Learned estimates of DFT results for materials that may not exist (not calculations).

Calculations on tetragonal Ca₂PtO₄ [I4₁/a] with ML-r²SCAN+U yield a shear elastic modulus of 48.6 GPa.